{"formula": "orthorhombic LaBiSb", "sg": "Cmce, No. 64", "xc": "ML-r2SCAN+rVV10", "formation energy [eV/atom]": -0.99}
{"formula": "tetragonal Ba₈Mg₃Si₂₁Rh₈", "sg": "P4/mnc, No. 128", "xc": "ML-r2SCAN", "formation energy [eV/atom]": -0.59}
{"formula": "monoclinic Y₅C₃P", "sg": "C2/m, No. 12", "xc": "ML-r2SCAN", "formation energy [eV/atom]": -0.68}
{"formula": "rhombohedral Ba₂ScSbO₆", "sg": "R3, No. 146", "xc": "ML-HSE06", "formation energy [eV/atom]": -2.73}
{"formula": "Ba2La5Y4Mg3Ga4", "sg": "P-6m2", "xc": "ML-r2SCAN", "formation energy [eV/atom]": -0.30}
{"formula": "BaPt2Ga5", "sg": "Immm", "xc": "ML-r2SCAN", "formation energy [eV/atom]": -0.71}
{"formula": "tetragonal CsAlP₂Se₇", "sg": "P4₁2₁2, No. 92", "xc": "ML-r2SCAN+rVV10", "formation energy [eV/atom]": -0.58}
{"formula": "monoclinic BiGaRh₂S₆", "sg": "P2₁/m, No. 11", "xc": "ML-r2SCAN", "formation energy [eV/atom]": -0.60}
{"formula": "trigonal ordered In₀.₅Al₀.₅TeI₀.₅Br₀.₅", "sg": "P3m1, No. 156", "xc": "ML-r2SCAN+rVV10", "formation energy [eV/atom]": -0.67}
{"formula": "monoclinic Mg₃Se₄Ga₇", "sg": "C2/m, No. 12", "xc": "ML-r2SCAN", "formation energy [eV/atom]": -0.52}
{"formula": "Ni3SnTe", "sg": "Pnma", "xc": "ML-r2SCAN+rVV10", "formation energy [eV/atom]": -0.16}
{"formula": "orthorhombic Ni₁₄PtGe", "sg": "Amm2, No. 38", "xc": "ML-r2SCAN", "formation energy [eV/atom]": -0.02}
{"formula": "monoclinic Li₂CdGeSe₂S₂", "sg": "C2/c, No. 15", "xc": "ML-HSE06", "formation energy [eV/atom]": -0.89}
{"formula": "orthorhombic Ta₄Fe₁₀O₂₅", "sg": "Pnma, No. 62", "xc": "ML-r2SCAN+U", "formation energy [eV/atom]": -2.17}
{"formula": "cubic KSc₃H₄F₆", "sg": "Fm-3m, No. 225", "xc": "ML-HSE06", "formation energy [eV/atom]": -2.62}
{"formula": "hexagonal Hf₂Pt₃Al", "sg": "P6₃/mmc, No. 194", "xc": "ML-r2SCAN", "formation energy [eV/atom]": -1.13}
{"formula": "NiRuRhIr", "sg": "R3m", "xc": "ML-r2SCAN", "formation energy [eV/atom]": 0.04}
{"formula": "cubic Co₃As", "sg": "Pm-3n, No. 223", "xc": "ML-r2SCAN+rVV10", "formation energy [eV/atom]": 0.09}
{"formula": "rhombohedral Sr₃La₄Cu₄Se₃SO₇", "sg": "R-3m, No. 166", "xc": "ML-r2SCAN", "formation energy [eV/atom]": -2.49}
{"formula": "rhombohedral TbCdPO", "sg": "R-3m, No. 166", "xc": "ML-HSE06+D3", "formation energy [eV/atom]": -1.93}
{"formula": "orthorhombic Ti₆AlBi", "sg": "Amm2, No. 38", "xc": "ML-r2SCAN", "formation energy [eV/atom]": -0.20}
{"formula": "tetragonal K₅Li₅Cd₅Te₆O₄", "sg": "I-4m2, No. 119", "xc": "ML-r2SCAN+rVV10", "formation energy [eV/atom]": -1.29}
{"formula": "rhombohedral S₃AlN₄", "sg": "R-3m, No. 166", "xc": "ML-PBEsol", "formation energy [eV/atom]": -0.15}
{"formula": "trigonal Ca₃Ti₄MoN₉", "sg": "P3m1, No. 156", "xc": "ML-r2SCAN", "formation energy [eV/atom]": -1.45}